Estimated by a model fitted to DFT

| formula | space group | case | functional | remark | result |
|---|---|---|---|---|---|
| wurtzite AlN | P63mc | Cl substituting for N adjacent to interstitial C | surrogate HSE06 | - | Fermi-level-dependent binding energy at the conduction band's bottom 1.73 eV |
| monoclinic ZrO2 | - | first-neighbour pair formed by K occupying one Zr site and Ge at a site normally held by Zr | surrogate HSE06 | - | energy lowering upon pairing, Ge_Zr(0) + K_Zr(-3) → Ge_Zr–K_Zr(-3) 0.91 eV |
| 3C-SiC | - | Ge on Si's site next to Na on C's site | ML-predicted HSE06 | shallow levels aren't counted | +3/+2 thermodynamic level (from VBM) 0.37 eV |
| β-Ga2O3 | C2/m | Mo in place of one Ga atom next to a Ga interstitial | ML-estimated HSE06 | shallow levels aren't counted | E_C − ε(+4/+3) 2.43 eV |
| orthorhombic Si2N2O | - | single Cl interstitial and substitutional C on the N site on neighbouring sites | ML-estimated HSE06 | - | neutral complex dissociation energy 1.82 eV |
| α-Al2O3 | - | interstitial Cr paired with a F atom at an interstitial site | ML-estimated HSE06 | - | binding energy for Cr_i(-1) + F_i(-1) → Cr_i–F_i(-2) 0.1 eV |
| ferroelectric orthorhombic HfO2 | - | interstitial Hf next to interstitial Li | ML-estimated HSE06 | - | binding energy (positive if they attract) (Hf_i(+4) + Li_i(+1) → Hf_i–Li_i(+5)) -0.37 eV |
| hexagonal La2O3 | - | Be_La-N_O complex | ML-HSE06 | - | pair binding energy (Be_La(-1) + N_O(+4) → Be_La–N_O(+3)) 2.37 eV |
| c-BN | - | empty B lattice site immediately neighbouring Fe on the B sublattice | ML-predicted HSE06 | shallow levels aren't counted | transition level above valence band (-1/-2) 2.99 eV |
| wurtzite GaN | - | Li_i-N_i pair | ML-HSE06 | - | fixed-charge binding energy (q = 0) 1.4 eV |
| fluorite CeO2 | - | Si-on-Ce substitution adjacent to the Ge_Ce substitutional defect | ML-predicted HSE06 | shallow levels aren't counted | location of ε(0/-2) above the valence band edge 3.07 eV |
| rutile SnO2 | - | 1NN complex of one K atom in an interstitial position with one Ag atom in place of a host Sn atom | ML-predicted HSE06 | shallow levels aren't counted | +2/+1 thermodynamic level (from VBM) 0.06 eV |
| Si3N4 | - | Ba on interstitial sites in charge state +2, β-phase | ML-r2SCAN | - | long-range migration barrier 0.33 eV |
| HfZrO4 | Pc | La on Zr's site next to interstitial Cr, an ordered alloy | ML-HSE06 | - | binding energy for E_F pinned at the host's own trapped hole's level -0.3 eV |
| rock-salt MgO | - | Se on O's site next to Sn on Mg's site | ML-estimated HSE06 | - | binding energy for Se_O(0) + Sn_Mg(+2) → Se_O–Sn_Mg(+2) 0.34 eV |
| bixbyite In2O3 | Ia-3 | As atom occupying an In site paired with Si replacing an O atom | ML-estimated HSE06 | - | binding energy (positive if they attract) (As_In(0) + Si_O(0) → As_In–Si_O(0)) 2.52 eV |